Surrogate-model predictions

When a complex of a Br_O substitution and a C_i interstitial in wurtzite ZnO [P63mc] is calculated with estimated HSE06, the pair binding energy at total charge +3 is -1.24 eV.
We ran ML-HSE06 on the Nb_Si-Si_N pair in β-Si3N4 and found that its charge-conserving binding energy for Nb_Si(-2) + Si_N(-1) → Nb_Si–Si_N(-3) is 0.74 eV.
We ran surrogate HSE06 on the nearest-neighbour configuration of the C-on-Al substitution and the Mo_Al substitutional defect in alpha-Al2O3 and found that its energy gain upon C_Al(-1) + Mo_Al(0) → C_Al–Mo_Al(-1) is 1.64 eV.
When the 1NN complex of As occupying one O site with the O monovacancy in monoclinic HfO2 is calculated with ML-HSE06, the binding energy for E_F pinned at the host's own trapped hole's level is -2.85 eV.
When Na at a Ga site paired with a Sn_Ga substitution in wurtzite GaN [P63mc] is calculated with ML-predicted HSE06, the complex binding energy, Na_Ga(-2) + Sn_Ga(+1) → Na_Ga–Sn_Ga(-1) is 0.91 eV.
When the La_B substitutional defect adjacent to Be substituting for B in cubic BN is calculated with ML-estimated HSE06, the complex binding energy for total charge -1 is -0.06 eV.
When a zirconium atom occupying a gallium site next to a copper interstitial in monoclinic Ga2O3 is calculated with ML-HSE06, the Fermi-level-dependent binding energy at the conduction band's bottom is 0.88 eV.
When the first-neighbour pair formed by an interstitial Li atom and the Sc_La substitutional defect in hexagonal La2O3 is calculated with ML-estimated HSE06, the neutral-state association energy is 0.54 eV.
When the 1NN complex of one Cu atom in an interstitial position with B at a site normally held by Si in 3C-SiC [F-43m] is calculated with surrogate HSE06, the pair binding energy (B_Si(-1) + Cu_i(+1) → B_Si–Cu_i(0)) is 1.52 eV.
We ran estimated HSE06 on substitutional Sr on the In site as a nearest neighbour of a vacancy on the O sublattice in bixbyite In2O3 [Ia-3] and found that its binding energy of the +1 complex is 1.09 eV.
When B substituting for Zr and F substituting for O side by side in monoclinic ZrO2 [P21/c] is calculated with estimated HSE06, the binding energy with the Fermi level at the host's own trapped hole's level is 0.12 eV.
When La on Zr's site next to interstitial O in HfZrO4 [Pc] (an ordered alloy) is calculated with ML-HSE06, the pair binding energy for a Fermi level at mid-gap is 0.35 eV.
We ran ML-estimated HSE06 on a S_Si substitution paired with a manganese atom at an interstitial site in diamond cubic Si [Fd-3m] and found that its energy lowering upon pairing, S_Si(0) + Mn_i(+1) → S_Si–Mn_i(+1) is 1.56 eV.
We ran estimated HSE06 on a carbon atom occupying a nitrogen site paired with manganese substituting for aluminum in wurtzite AlN [P63mc] and found that its binding energy (positive if they attract) (C_N(0) + Mn_Al(+1) → C_N–Mn_Al(+1)) is 1.68 eV.
When the Ca_Mg-Li_Mg complex in rock-salt MgO is calculated with ML-HSE06, the binding energy (positive if they attract) (Ca_Mg(0) + Li_Mg(-1) → Ca_Mg–Li_Mg(-1)) is 0.08 eV.
When Ga on the Mo site paired with Ti on the Mo site in 2H-MoS2 is calculated with surrogate HSE06, the binding energy (positive if they attract) (Ga_Mo(0) + Ti_Mo(0) → Ga_Mo–Ti_Mo(0)) is 0.27 eV.
We ran ML-estimated HSE06 on a complex of substitutional Zn on the Sn site and a single Li interstitial at nearest-neighbour separation in rutile SnO2 and found that its binding energy (positive if they attract) (Fermi level at the valence band's top) is 0.08 eV.
We ran ML-estimated HSE06 on an extra, interstitial Cr atom beside substitutional Sb on the Ge sublattice in diamond-cubic Ge [Fd-3m] and found that its binding energy in the neutral charge state is 0.15 eV.
We ran ML-estimated HSE06 on the Al_W-Cu_W complex in 2H-WSe2 and found that its energy gain upon Al_W(-1) + Cu_W(0) → Al_W–Cu_W(-1) is 0.73 eV.
We ran ML-HSE06 on the Br_Si-Be_i complex in SiGe, ordered as zinc blende (the real alloy is random) and found that its binding energy of the complex formed via Br_Si(-1) + Be_i(0) → Br_Si–Be_i(-1) is 0.85 eV.
When a vacancy of O next to interstitial C in cubic Sc2O3 [Ia-3] is calculated with ML-estimated HSE06, the binding energy (positive if they attract) (v_O(0) + C_i(-2) → v_O–C_i(-2)) is 1.28 eV.
When the nearest-neighbour pair of Fe occupying one Si site and a vacant O site in alpha-quartz SiO2 [P3221] is calculated with estimated HSE06, the energy lowering upon pairing, Fe_Si(0) + v_O(0) → Fe_Si–v_O(0) is 2.42 eV.
We ran ML-estimated HSE06 on substitutional Y on the Ga sublattice beside a Si_Ga substitution in InGaZnO4 [P2/m] (an ordered alloy) and found that its binding energy (positive if they attract) (Fermi level at the conduction band's bottom) is 0.18 eV.
When Ag in place of one Ge atom paired with a F interstitial in rutile GeO2 is calculated with ML-estimated HSE06, the binding energy for E_F pinned at mid-gap is 0.51 eV.